Estimates, from a fitted model

# ML-estimated direct gap [electron volts]; ML-estimated ε_0; ML-estimated forbidden gap [electronvolts]; ML-estimated bulk modulus [GPa]; ML-estimated enthalpy of formation ΔH_f [eV/at.]
CaGeAs2, 1.41, 21, 1.12, 48.0, -0.60
Rb2AgBi(ICl2)2, 2.88, 12, 2.36, 23.3, -1.28
PtP3In3, 1.32, 20, 0.95, 88, -0.45
Al0.21Fe1.79O3, 2.28, 20, 2.27, 206, -1.88
IrNBr0.2Cl0.8, 1.71, 9, 1.40, 57, -0.10
Tl2KBiBr6, 2.99, 19, 2.41, 15.3, -1.05
CaCu3Ti4Se12, 0.38, 35, 0.19, 74, -1.03
Be0.5Zn0.5O, 5.25, 8, 5.19, 171, -2.45